# Learned estimates of DFT results for known or invented materials

According to ML-DFT-r2SCAN, Sr3Ca2CrOsN8 (space group P-1) has an optical permittivity ε_opt of 7.1.